CoGa3 on top of Cd2SeTe(110)
functional: ML-r2SCAN with HSE06 band edges
remark: this method failed a lab check
electron barrier: -0.05 eV

K3Sc10TlO18 (P42mc)
functional: ML-r²SCAN
formation energy: -3.28 eV/atom

interface of ZnMgSe (68.75% Zn) with ZnSeTe (6.25% Te) on a (001) InP substrate
functional: ML-HSE06 + spin-orbit coupling
remark: this method failed a lab check
hole barrier from the first layer into the second: -0.43 eV

V2AlC(0001) (P6_3/mmc)/HgCdTe2(112) (P-4m2) [zincblende (110)] stack
functional: ML-r2SCAN+rVV10 with HSE06 band edges
remark: this method failed a lab check
electron barrier: -0.54 eV

W, dilute Ru dopant
functional: ML-r²SCAN
heat of solution from its element: 0.86 eV

Ru(0001)/SnO2(100) (rutile type) interface
functional: ML-r2SCAN+rVV10
remark: this method failed a lab check
work of separation: 2.23 J/m²

BaCaCuF7 (P21/c), (10-1) surface
functional: ML-r²SCAN
ionization potential: 8.11 eV

68ZrO2-26SiO2-6TiO2 glass (mol%)
functional: ML-r2SCAN+rVV10
remark: a learned potential made the glass
Young's modulus: 114 GPa